Estimated by a model fitted to DFT

crystal  method  remark  W<sub>sep</sub> [J m⁻²]
Sb<sub>2</sub>Te(0001) [P-3m1] with a MoSi<sub>2</sub>(001) [I4/mmm] overlayer  ML-r²SCAN+rVV10  -  0.9
Fd-3m C(111) on P63mc ZnS(0001)A  ML-r²SCAN+rVV10  -  1.6
Ni(001)/B<sub>2</sub>O<sub>3</sub>(01−11) interface  ML-r²SCAN+rVV10  this method failed a lab check: a work of adhesion's change between two substrates  0.6
NdGaO<sub>3</sub>(110) [Pnma] with a WS<sub>2</sub>(0001) [P6<sub>3</sub>/mmc] overlayer  ML-r²SCAN+rVV10  -  0.4
Ti<sub>3</sub>AlN(100) [Pm-3m] with a Cr<sub>3</sub>C<sub>2</sub>(100) [Pnma] overlayer  ML-r²SCAN+rVV10  -  4.6
I4/mcm CuAl2(110) on Cmcm YGe(010)  ML-r²SCAN+rVV10  -  2.2
LaGa<sub>2</sub>(10-12) [P6/mmm] with a MnAs(10-10) [P6<sub>3</sub>/mmc] overlayer  ML-r²SCAN+rVV10  -  1.7
Pm-3m RuAl(100) on Ccce AuSn4(010)  ML-r²SCAN+rVV10  -  4.1
C2/c LuNbO4(22-1) on I4/mcm SrS2(100)  ML-r²SCAN+rVV10  -  1
I41/amd YSi2(103) on P6/mmm NbB2(0001)  ML-r²SCAN+rVV10  -  3.9
Sr<sub>3</sub>SiO(100) [Pnma] with a TaSb<sub>2</sub>(001) [C2/m] overlayer  ML-r²SCAN+rVV10  this method failed a lab check: work of separation  1.6
HfS<sub>3</sub>(001) [P2<sub>1</sub>/m] with a TiRu(110) [Pm-3m] overlayer  ML-r²SCAN+rVV10  this method failed a lab check: work of separation  2.3
I41/amd YSi2(001) on Pnma PtGe(001)  ML-r²SCAN+rVV10  -  2.3
Ta<sub>5</sub>N<sub>6</sub>(0001) [P6<sub>3</sub>/mcm] with a TmTl(100) [Pm-3m] overlayer  ML-r²SCAN+rVV10  -  2.9
Imm2 Cu2SnTe3(010) on R3m CsGeI3(11-20)  ML-r²SCAN+rVV10  this method failed a lab check: work of separation  0.3
Sc(0001) on Sr-ended SrZrO3(101) (orthorhombic perovskite structure)  ML-r²SCAN+rVV10  this method failed a lab check: a work of adhesion's change between two substrates  1.5
Si(111) [Fd-3m] with a LuNbO<sub>4</sub>(010) [C2/c] overlayer  ML-r²SCAN+rVV10  -  1.2
SrPd<sub>2</sub>(100) [Fd-3m] with a RuO<sub>2</sub>(100) [P4<sub>2</sub>/mnm] overlayer  ML-r²SCAN+rVV10  -  2.5
ZrSiO<sub>4</sub>(110) [I4<sub>1</sub>/amd] with a LuVO<sub>4</sub>(110) [I4<sub>1</sub>/amd] overlayer  ML-r²SCAN+rVV10  -  1.6
Bi(0001) [R-3m] with a La<sub>2</sub>BiO<sub>2</sub>(103) [I4/mmm] overlayer  ML-r²SCAN+rVV10  -  0.6
P63/mmc Nb2GaC(0001) on P3221 SiO2(10-10)  ML-r²SCAN+rVV10  this method failed a lab check: work of separation  3.5
Nb<sub>2</sub>GaC(0001) [P6<sub>3</sub>/mmc] with a PdSb<sub>2</sub>(111) [Pa-3] overlayer  ML-r²SCAN+rVV10  -  3.4
Cmcm ScGe2(021) on F-43m ZnTe(110)  ML-r²SCAN+rVV10  this method failed a lab check: work of separation  0.8
WSi<sub>2</sub>(001) [I4/mmm] with an Ir(110) [Fm-3m] overlayer  ML-r²SCAN+rVV10  -  5.2